Surrogate-model predictions

When In on Hf's site next to interstitial O in HfZrO4 (Pc) (an ordered alloy) is calculated with ML-predicted HSE06 (remark: shallow levels aren't counted), the (5-/3-) transition level above the valence band is 5.58 eV.
When the Ge–P complex (Ge_Zr–P_Zr) in baddeleyite (ZrO2) is calculated with estimated HSE06 (remark: shallow levels aren't counted), the (-/+) transition level above the valence band is 3.56 eV.
We ran surrogate HSE06 on the Br–vacancy complex (Br_O–V_O) in alpha-quartz SiO2 (P3221, trigonal) (remark: shallow levels aren't counted) and found that its (0/+) donor level above the valence band is 5.44 eV.
We ran estimated HSE06 on Cl on N's site next to Ta on Al's site in wurtzite AlN (P63mc) (remark: shallow levels aren't counted) and found that its (2+/3+) triple donor level above the valence band is 2.75 eV.
We ran estimated HSE06 on the B–Si complex (B_Hf–Si_Hf) in monoclinic HfO2 (remark: shallow levels aren't counted) and found that its (4-/3-) transition level above the valence band is 5.56 eV.
We ran estimated HSE06 on the Be–Fe complex (Be_Si–Fe_i) in 4H-SiC (remark: shallow levels aren't counted) and found that its (0/+) donor level above the valence band is 0.53 eV.
We ran ML-estimated HSE06 on the C self-interstitial complexed with a vanadium interstitial defect in cubic diamond (C) (remark: shallow levels aren't counted) and found that its (0/+) donor level above the valence band is 2.84 eV.
We ran ML-estimated HSE06 on the Br–F complex (Br_O–F_i) in hexagonal La2O3 (remark: shallow levels aren't counted) and found that its (2-/0) transition level above the valence band is 4.77 eV.
We ran ML-HSE06 on the Ba–C complex (Ba_Sn–C_O) in alpha-SnO (remark: shallow levels aren't counted) and found that its (+/2+) double donor level above the valence band is 0.35 eV.
We ran ML-estimated HSE06 on the Be–La complex (Be_Hf–La_Si) in zircon-type HfSiO4 (remark: shallow levels aren't counted) and found that its (3-/2-) triple acceptor level above the valence band is 2.92 eV.
When As on Si's site next to interstitial Co in diamond cubic Si (Fd-3m) is calculated with ML-HSE06 (remark: shallow levels aren't counted), the (+/2+) double donor level above the valence band is 0.66 eV.
We ran ML-predicted HSE06 on Nb on Al's site next to a vacancy of Al in θ-Al2O3 (C2/m) (remark: shallow levels aren't counted) and found that its (+/2+) double donor level above the valence band is 0.23 eV.
When the C–vacancy complex (C_Ge–V_Ge) in hexagonal GeO2 is calculated with ML-estimated HSE06 (remark: shallow levels aren't counted), the (0/+) donor level above the valence band is 1.35 eV.
We ran ML-predicted HSE06 on the Nb–Sn complex (Nb_Ga–Sn_Ga) in ZB GaAs (remark: shallow levels aren't counted) and found that its (+/2+) double donor level above the valence band is 0.41 eV.
We ran ML-estimated HSE06 on K on B's site next to Sb on B's site in BN (F-43m) (remark: shallow levels aren't counted) and found that its (0/+) donor level above the valence band is 1.68 eV.
When Nb on In's site next to Zn on In's site in zinc-blende InP (F-43m) is calculated with estimated HSE06 (remark: shallow levels aren't counted), the (0/+) donor level above the valence band is 1.04 eV.